Task: estimate the ML-r2SCAN meta-GGA result for Nb2CuGe2 (space group Immm, orthorhombic).
Answer: elastic stiffness constant C66 108.9 GPa

Q: What does ML-HSE06 hybrid DFT give for the (010) face of RaNiO2 (space group Cmcm, orthorhombic) (from the bulk band edges)?
A: The electron affinity χ is 0.44 eV.